Neural-network predictions.

Task: estimate the ML-r²SCAN+rVV10 result for I4/mmm TiAl3(001) on R3m InGaZnO4(11-20) (remark: this method failed a lab check).
Answer: work per unit area to separate the interface into two free surfaces 2.47 J/m^2

Q: What does ML-r²SCAN+rVV10 give for cubic CdS(110) on a sillenite Bi12SiO20(110) substrate (remark: this method failed a lab check)?
A: The work per unit area to separate the interface into two free surfaces is 0.55 J/m^2.

Q: What does ML-r²SCAN+rVV10 give for hexagonal Hf2S(10-12) on an α-Mg3Sb2(10-11) substrate (remark: this method failed a lab check)?
A: The work per unit area to separate the interface into two free surfaces is 1.83 J/m^2.

Q: What does ML-r²SCAN+rVV10 give for rock-salt KI(110) on a trirutile Bi2MgO6(100) substrate (remark: this method failed a lab check)?
A: The work per unit area to separate the interface into two free surfaces is 0.71 J/m^2.